Estimates, from a fitted model

Columns: ML-estimated band gap E_g [electron volts]; ML-estimated melting point [kelvins]; ML-estimated polycrystalline bulk modulus [GPa]; ML-estimated volume per atom [Å³/atom]
BaCdGeSe4: 2.55 1218 30 29.5
Ge3Li2NiS8 (space group Fd-3m, #227): 1.90 1002 49 19.21
Zn0.2Co1.8H3C3Br2N3 (space group P63mc): 3.07 664 20 15.45
ScCd4La2.7Tb0.3O10: 3.46 1744 130 14.47
calcium cobalt iridium nitride Ca3Co0.06Ir0.94N3: 0.62 1614 90 16.06
LiInS1.8O0.2 (space group Pna21, #33): 3.35 1265 43 21.4
Er2GeO7Zn2 (space group P-421m, #113): 4.54 1780 150 12.23
rubidium cadmium bismuth chloride Rb4CdBi2Cl12 (space group R-3m, #166): 3.18 839 19 31.0
sodium indium silver hydride Na2InAgH6: 2.86 550 22 13.07
strontium europium sulfide Sr0.02Eu0.98S (space group Fm-3m, #225): 1.72 2284 60 26.6
cesium zirconium indium iodide Cs2Zr0.93In0.07I5.91 (space group Fm-3m, #225): 2.07 971 11 43.9
SrNb2Cu2O8: 2.21 1725 110 12.18
sodium rubidium lutetium sulfide Na0.7Rb0.3LuS2: 3.91 1846 50 23.2
BiGdOS2: 1.00 1477 70 21.4
gallium zinc oxide Ga1.9Zn0.1O3 (space group C2/m, #12): 4.89 1934 190 10.48
samarium cerium copper oxide Sm1.98Ce0.02CuO4: 1.71 2056 140 13.06
barium aluminum sulfide BaAlS2 (space group I-42d, #122): 3.58 1605 46 25.6
CaBe2Si2H2O8: 7.66 1348 90 9.61
zirconium titanium sulfide Zr0.07Ti0.93S3: 1.06 1298 48 18.46
Cl0.96Br0.04 (space group Cmce, #64): 3.11 188 6.5 28.4
BiNO5Sr2: 2.51 1180 53 15.87
Cs2CuGe2H4O2: 2.63 640 17 19.18
FeH8K2O12Se2: 3.13 628 28 11.92
Ce2Se0.25S0.75O2: 2.37 2360 100 19.27
LiZnV0.05S4P0.95: 2.62 1035 32 21.3
Sr4S7: 2.59 1411 51 24.8
magnesium bismuth sulfide Mg2Bi6S11: 1.06 1118 47 24.3
AlBePS7Si: 3.58 1093 30 22.0
KTlIrSe3: 0.92 969 27 26.8
ZnS0.92Se0.08: 3.41 1807 76 20.0
CsCa1.84Hg0.16Nb3O10: 3.47 1684 90 14.38
LaSb0.1Ta0.9O4: 4.32 2084 140 13.72